amorphous Hf0.9Zr0.1O1.71N0.19 on AlGaAs2 | ML-r²SCAN with hybrid band edges (remark: a learned potential made the glass; this method failed a lab check) | conduction band offset (CBO, Hf$_{0.9}$Zr$_{0.1}$O$_{1.71}$N$_{0.19}$ relative to AlGaAs$_2$) 1.08 eV
SrBi$_2$Sb$_2$O$_9$ (Aea2), (100) face, from the bulk band edges | ML-DFT (r2SCAN) | E$_{vac}$ − E$_{VBM}$ 7.07 eV
Gd3NbMn4 (P-43m) | ML-DFT (r2SCAN) | shear modulus 30.0 GPa
rubidium aluminium molybdate (RbAlMo$_2$O$_8$) (C2/c) | ML-hybrid DFT (HSE06) | electronic contribution to the dielectric constant 2.75
ordered Ba$_{0.5}$Ca$_{0.5}$SnSe$_{1.5}$S$_{0.5}$ (P2$_1$) | ML-DFT (r2SCAN) | estimated band gap 1.41 eV
hexagonal BaAgSb(0001) with a tetragonal NaMgAs(001) overlayer, fit 3 | ML-r²SCAN+rVV10 (remark: this method failed a lab check) | interfacial work of separation 0.72 J/m²
KTaP2 (C2/c), (010) surface | ML-DFT (r2SCAN) | E$_{vac}$ − E$_{VBM}$ 3.98 eV
CaHf2Cd3O8 (P1) | ML-DFT (r2SCAN) | conduction-band effective mass 0.38 m0
interface between Cr(110) and HfGeO$_4$(001) | ML-r²SCAN+rVV10 with HSE06 band edges | E$_c$ − E$_F$ at the interface 1.86 eV
orthorhombic perovskite YScO$_3$(100) on top of cubic GaAs(111)A, fit 2 | ML-r²SCAN+rVV10 with HSE06 band edges | valence band offset of YScO$_3$ with respect to GaAs -3.50 eV
TiPb$_2$Cl$_6$ (P$\bar{3}$1m) | ML-r²SCAN+U+rVV10 | estimated band gap 1.71 eV
glassy Ti$_{0.89}$As$_{0.11}$ | ML-r²SCAN+rVV10 (remark: a learned potential made the glass) | formation energy E$_f$ -0.20 eV atom⁻¹
crystalline Ta3OsN4 on amorphous HfSiO4 | ML-DFT (r2SCAN) (remark: a learned potential made the glass; this method failed a lab check) | effective gate work function φ$_m$,eff 5.10 eV
amorphous As20Se47Te33 | ML-r²SCAN+rVV10 (remark: a learned potential made the glass) | formation energy E$_f$ 0.05 eV atom⁻¹
Fe$_5$Co$_2$ (P$\bar{1}$) | ML-DFT-PBEsol | bulk resistivity at room temperature 4.26 μΩ·cm
WAlB$_4$ (Immm) | ML-DFT (r2SCAN) | estimated band gap 0.00 eV
amorphous Zr77W23 oxide | ML-r²SCAN+rVV10 (remark: a learned potential made the glass) | density 5.79 g/cm^3
Ca$_2$GeS$_3$ (Immm) | ML-DFT (r2SCAN) | electronic contribution to the dielectric constant 7.95
EuVF$_6$ (P4/nmm) | ML-hybrid DFT (HSE06) | estimated band gap 1.29 eV
GaZnTe (F$\bar{4}$3m), (110) face | ML-r²SCAN+rVV10 | surface energy σ 0.29 J/m²
CaThSe$_2$ (R$\bar{3}$m), V$_\text{Se}$ (q = 0), Se-rich | ML-r²SCAN+rVV10 | formation enthalpy 4.92 eV
orthorhombic PbBr$_2$(001) on top of β-Li$_3$Sb(110) | ML-r²SCAN+rVV10 with HSE06 band edges | valence band offset of PbBr$_2$ with respect to Li$_3$Sb -3.15 eV
junction between SrZrO$_3$ and SrSnO$_3$, (001) orientation, at the in-plane lattice constant of La$_{0.5}$Y$_{0.5}$Sc$_{0.75}$Lu$_{0.25}$O$_3$ | an ML model of a dielectric-dependent hybrid + spin-orbit coupling (remark: this method failed a lab check) | conduction band offset of SrSnO$_3$ with respect to SrZrO$_3$ -1.75 eV
Ga$_{0.19}$As$_{0.51}$Se$_{0.12}$S$_{0.18}$ glass | ML-r²SCAN+D3 (remark: a learned potential made the glass) | energy of formation -0.21 eV atom⁻¹
Si$_{0.45}$Ta$_{0.41}$Zr$_{0.14}$O$_{2.205}$ glass | ML-r²SCAN with HSE06's shift (remark: a learned potential made the glass; this method failed a lab check) | estimated Tauc gap 5.10 eV
Ta$_{10}$Re$_4$Ir$_3$Rh (Pbcn) | ML-DFT (r2SCAN) | shear modulus 130 GPa
BaCuScSeS$_2$ (Cmcm) | ML-DFT (r2SCAN) | E$_{form}$ -1.81 eV atom⁻¹
HfTa2Mn3Zn2Co3Ni (P-4m2) | ML-DFT (r2SCAN) | unscreened plasma frequency 2.52 eV
NaSbO3/SrSnO3 on NaTaO3(001) | an ML model of a dielectric-dependent hybrid + spin-orbit coupling (remark: this method failed a lab check) | valence band offset of NaSbO$_3$ with respect to SrSnO$_3$ -0.25 eV
C$_3$H$_4$N$_4$O (P2$_1$/c) | ML-r²SCAN+rVV10 | estimated band gap 3.50 eV
AlSb/GaAs0.4375Sb0.5625 on InP(001) | ML-HSE06 + spin-orbit coupling (remark: this method failed a lab check) | valence band offset of AlSb with respect to GaAs$_{0.4375}$Sb$_{0.5625}$ -0.04 eV
lanthanum sulfofluoride (LaSF) (P6$_3$/mmc) | ML-DFT (r2SCAN) | estimated band gap 2.74 eV